Values estimated by a neural network:

crystal	symmetry	case	functional	remark	result
I41/a CaWO4(001) deposited on P-4m2 Si3Ge(110) [diamond structure (100)]	-	-	ML-r2SCAN+rVV10	this method failed a lab check	work of separation 0.86 J/m²
Ti3W3B4 (titanium tungsten boride)	Amm2	(122) surface plane	ML-DFT-r2SCAN	-	surface energy 3.50 J/m2
Cd3Tc/a-SiO2 interface	-	-	ML-DFT-r2SCAN	a learned potential made the glass; this method failed a lab check	effective work function 3.78 eV
CrV2O4 (chromium vanadium oxide)	Cmmm	-	ML-r2SCAN+rVV10	-	bulk modulus 170 GPa
AuZn on top of SiGe(001)	-	-	ML-DFT-r2SCAN	-	interface energy 0.74 J/m²
Cr3Si on top of AlGaN2(10-10)	-	-	ML-r2SCAN with HSE06 band edges	this method failed a lab check	electron barrier 1.72 eV
Fm-3m BaF2(111) deposited on R-3m PtCoO2(01-12)	-	-	ML-r2SCAN+rVV10	this method failed a lab check	work of separation 0.82 J/m²
Ta4AlC3	P63/mmc	-	ML-DFT-PBEsol	-	shear modulus 162 GPa
Ti16Cr2Fe4GeO43	P-1	-	ML-r2SCAN+U	-	predicted band gap 1.70 eV
Sr2MnCrSe6 (strontium manganese chromium selenide)	P-1	interchange of one Cr atom and one Mn atom, charge: 0	ML-r2SCAN+U	-	energy to exchange two nearby atoms -0.01 eV
Nb-terminated NbB2(0001) with a Pd(111) overlayer	-	-	ML-r2SCAN+rVV10	this method failed a lab check	work of separation 5.49 J/m²
yttrium in rhodium at 650 K	-	-	ML-DFT-r2SCAN	-	free energy of segregation to grain boundaries -1.19 eV
amorphous Zn61W22Fe11Mg6 oxide	-	-	ML-r2SCAN+rVV10	a learned potential made the glass	formation energy -1.93 eV/atom
Ca5Sn2As6	Pbam	Li on Ca's site	ML-r2SCAN+rVV10 with HSE06 band edges	further charges may be stable	transition level above valence band (0/-1) 0.01 eV
GeSi3	P-4m2	H interstitial	an ML model of the study of a defect (r2SCAN, against HSE06's band edges)	further charges may be stable	defect's formation energy in mid-gap, under the growth that favours it 2.12 eV
Bi2OBr3	R-3	-	ML-r2SCAN+rVV10	-	hole mass 4.0 m_e
LaLiAs2 (lanthanum lithium arsenide)	P4/nmm	(001) surface plane	ML-DFT-r2SCAN	-	work function 4.30 eV
Mg3HgTe4 (magnesium mercury telluride)	I-42m	-	ML-r2SCAN and r2SCAN+rVV10	-	static permittivity 9.6
crystalline Nb3Co on amorphous ZrO2	-	-	ML-DFT-r2SCAN	a learned potential made the glass	unrelaxed work of separation 3.44 J/m²
amorphous Si42Sr40Mg18 oxide	-	-	ML-DFT-r2SCAN	a learned potential made the glass	predicted gap with tail states 4.19 eV
Sm3Se2SBr3(10-10) slab	P63cm	from the bulk band edges	ML-DFT-HSE06	4f levels left out	ionization energy 6.69 eV
melt-quenched amorphous Ge26P29S37Se8	-	-	ML-DFT-r2SCAN	a learned potential made the glass	static dielectric constant 10.3
Ca3W/a-ZrO2 interface	-	-	ML-DFT-r2SCAN	a learned potential made the glass	unrelaxed work of separation 3.43 J/m²
SrY2Te4	Cmcm	(001) surface	ML-r2SCAN+rVV10	-	surface energy 0.59 J/m2